Rb2Se2Sn2Te (P4/nbm, #125) | ML-HSE06+SOC | average electron effective mass: 0.29 mₑ
ClO2V (Pnma, #62) | ML-r2SCAN+rVV10 | average electron effective mass: 3.0 mₑ
BaBi2Co2Li2O13P2 (I-4, #82) | ML-r2SCAN+U | average electron effective mass: 11.4 mₑ
H4ILi (Immm, #71) | ML-r2SCAN+rVV10 | average electron effective mass: 0.64 mₑ
O7Pb2Ta2 (C2/c, #15) | ML-r2SCAN+U+rVV10 | average electron effective mass: 0.86 mₑ
BeLiRbTe2 (Pm, #6) | ML-r2SCAN+rVV10 | average electron effective mass: 0.58 mₑ
Mg3S8V2 (R-3m, #166) | ML-DFT-r2SCAN | average electron effective mass: 2.37 mₑ
P16H9NO6 (Pc) | ML-r2SCAN+rVV10 | average electron effective mass: 3.2 mₑ
C10H16ClN (Pm, #6) | ML-r2SCAN+rVV10 | average electron effective mass: 4.5 mₑ
Dy9F11S8 (P63/mmc, #194) | ML-r2SCAN+rVV10 | average electron effective mass: 0.93 mₑ
CrF6Rb3 (Fm-3m, #225) | ML-r2SCAN+U+rVV10 | average electron effective mass: 4.5 mₑ
CdCl12Ge2Hf3I6 (C2/m, #12) | ML-r2SCAN+rVV10 | average electron effective mass: 2.55 mₑ
Ca3F10Tl4 (I4/mmm, #139) | ML-DFT-r2SCAN | average electron effective mass: 0.66 mₑ
ordered Ta1.2Nb0.8Zn2O7 (Cm, #8) | ML-HSE06 with spin-orbit coupling where it matters, over all directions | average electron effective mass: 1.64 mₑ
AgF11NiSbXe (C2/c, #15) | ML-DFT-r2SCAN | average electron effective mass: 7.5 mₑ
CdSe3Zn2 (Imm2, #44) | ML-r2SCAN+rVV10 | average electron effective mass: 0.119 mₑ
InOs(PO4)2 (R-3) | ML-DFT-r2SCAN | average electron effective mass: 8.8 mₑ
KAs2O2N5 (P-4m2) | ML-DFT-r2SCAN | average electron effective mass: 0.89 mₑ
AgBa2NpO6 (P-6, #174) | ML-DFT-r2SCAN | average electron effective mass: 19.8 mₑ
Fr4SrHfGe3S12 (P-1), carriers: electrons | ML-HSE06 with spin-orbit coupling where it matters, over all directions | average electron effective mass: 2.27 mₑ
As2I2MgO9 (Amm2, #38) | ML-r2SCAN+rVV10 | average electron effective mass: 0.74 mₑ
F2NRbZr (P21, #4) | ML-r2SCAN+rVV10 | average electron effective mass: 1.12 mₑ
MgO4ScY (P2/m, #10) | ML-r2SCAN+rVV10, without spin-orbit coupling, over all directions | average electron effective mass: 0.90 mₑ
NbO6Sr2Y (Fm-3m, #225) | ML-DFT-r2SCAN | average electron effective mass: 0.78 mₑ
K4ThO4 (P-1) | ML-DFT-r2SCAN | average electron effective mass: 0.58 mₑ
GdMo2O7Y (I-4m2, #119) | ML-r2SCAN+U | average electron effective mass: 1.06 mₑ
K2PtCl3F (Amm2) | ML-r2SCAN+rVV10 | average electron effective mass: 0.85 mₑ
KScGeS3 (P21/m) | ML-r2SCAN+rVV10 | average electron effective mass: 0.57 mₑ
CaO3Ti (R-3, #148) | ML-r2SCAN+rVV10 | average electron effective mass: 6.1 mₑ
O12Pt3Sr4Zr (P-1, #2) | ML-DFT-r2SCAN | average electron effective mass: 0.63 mₑ
RuSb3O9 (P-1) | ML-DFT-r2SCAN | average electron effective mass: 1.27 mₑ
Pr2(C2O4)(HAsO3)2·4H2O (P-1, #2) | ML-DFT-r2SCAN | average electron effective mass: 12.1 mₑ